Machine-learning estimates, not calculations

According to ML-estimated r2SCAN+rVV10, PbBr2(001)/PbF2(111) has a W_sep of 0.4 J m⁻². At the ML-estimated r2SCAN+rVV10 level, Cs2Se3(010)/AlAs(100) shows a W_sep of 0.7 J m⁻². At the ML-estimated r2SCAN+rVV10 level, P63/mmc Ru(10-11) on P6/mmm YGa2(0001) shows a W_sep of 3.7 J m⁻². According to ML-estimated r2SCAN+rVV10, Ti5Al2C3(0001)/Zr2N2S(0001) (remark: this method failed a lab check: work of separation) has a W_sep of 3.5 J m⁻².